Compound; Symmetry; Theory; Reflectivity at the dip wavelength [%]
ThPd7; Fm-3m, #225; ML-r²SCAN; 43.9
Nb6RuAl; C2/m, #12; ML-r²SCAN; 56.2
La2Ru5AlSi2; P4/mbm, #127; ML-r²SCAN; 42.8
Pt2HfSb; P63/mmc, #194; ML-r²SCAN; 41.2
Ba9Si3N2; P-3m1, #164; ML-r²SCAN; 35.6
PdZnGaAl2; I4mm, #107; ML-r²SCAN; 60.8
Ca3AgGa; Cmcm; ML-r²SCAN; 38.3
Sc4TiGa5; P4/mmm, #123; ML-r²SCAN; 48.2
Nb2Mg9Te; P4/mmm, #123; ML-r²SCAN; 48.4
ScHfSe3; Cmcm, #63; ML-r²SCAN+rVV10; 18.1
Ga6FeSnTe2Rh3; P-62m, #189; ML-r²SCAN; 46.7
CoGa6; P4/nbm; ML-r²SCAN; 66.1